Rough figures, taken from calculations and perturbed at random.

The entry for Cl on O's site next to Ge on Al's site in α-Al2O3 (R-3c) records the approximate DFT-HSE06 metastable (2+/+) level's depth below the conduction band minimum as about 3.69 eV.
The table lists the approximate DFT-r2SCAN Em in the (0 0 1) plane for vacancy-mediated B diffusion on the Si sublattice in 4H-CSi (net charge 0, unpaired electrons: 1) as about 6.20 eV.
Note that the approximate HSE06 with spin–orbit coupling hole barrier from the first layer into the second layer for the Mg0.25Zn0.75S–Mg0.3125Cd0.6875S heterointerface grown on ZnSe(001) is 0.25 eV.
In the case of the cubic Pd13Te3(100)/rhombohedral AgInO2(01-12) contact (remark: this method failed a lab check: a barrier's change between two metals on one substrate), the p-type SBH from approximate r2SCAN+rVV10 with HSE06 band edges is about 1.54 eV.
